Estimated by a model fitted to DFT

| Compound | Space group | System | Method | Result |
|---|---|---|---|---|
| zinc-blende gallium(III) arsenide | F-43m | Sc–Cr defect pair (Sc_Ga–Cr_i) | ML-predicted HSE06 hybrid DFT | binding energy (positive if they attract) (Sc_Ga(0) + Cr_i(+1) → Sc_Ga–Cr_i(+1)) 0.23 eV |
| CuAu-I ordered In0.5Ga0.5As | - | Zr–vacancy defect pair (Zr_In–Va_In), compositionally ordered alloy | surrogate HSE06 hybrid DFT | binding energy (positive if they attract) (Zr_In(+1) + v_In(-2) → Zr_In–v_In(-1)) 0.69 eV |
| monoclinic hafnia | P21/c | B–vacancy defect pair (B_Hf–Va_Hf) | ML-HSE06 hybrid DFT | binding energy (positive if they attract) (Fermi level at the host's own trapped hole's level) -0.03 eV |
| β-silicon nitride | - | P–Sc defect pair (P_Si–Sc_Si) | ML-predicted HSE06 hybrid DFT | binding energy (positive if they attract) (P_Si(+1) + Sc_Si(0) → P_Si–Sc_Si(+1)) 0.49 eV |
| α-germanium | - | W–Be defect pair (W_Ge–Be_i) | ML-predicted HSE06 hybrid DFT | binding energy (positive if they attract) (between neutral defects) 0.89 eV |
| monoclinic ZrO2 | P21/c | Ta on Zr's site next to interstitial Cl | ML-HSE06 hybrid DFT | binding energy (positive if they attract) (between neutral defects) 1.33 eV |
| hexagonal lanthana | P-3m1 | substitutional Li on the La site complexed with a vanadium interstitial | ML-estimated HSE06 hybrid DFT | binding energy (positive if they attract) (Fermi level at mid-gap) 2.17 eV |
| alpha-Al2O3 | R-3c | interstitial Cl next to interstitial Li | ML-estimated HSE06 hybrid DFT | binding energy (positive if they attract) (Cl_i(-1) + Li_i(+1) → Cl_i–Li_i(0)) 0.96 eV |
| low quartz (silicon dioxide) | - | N–O defect pair (N_O–O_i) | estimated HSE06 hybrid DFT | binding energy (positive if they attract) (N_O(+1) + O_i(0) → N_O–O_i(+1)) 2.53 eV |
| 4H-silicon carbide | - | Bi–Sn defect pair (Bi_C–Sn_Si) | estimated HSE06 hybrid DFT | binding energy (positive if they attract) (Bi_C(-1) + Sn_Si(0) → Bi_C–Sn_Si(-1)) -0.07 eV |
| β-gallium(III) oxide | C2/m | In–Li defect pair (In_Ga–Li_Ga) | ML-predicted HSE06 hybrid DFT | binding energy (positive if they attract) (Fermi level at mid-gap) 0.04 eV |
| wurtzite ZnO | P63mc | Mg on Zn's site next to Ti on Zn's site | ML-predicted HSE06 hybrid DFT | binding energy (positive if they attract) (Mg_Zn(0) + Ti_Zn(+1) → Mg_Zn–Ti_Zn(+1)) -0.01 eV |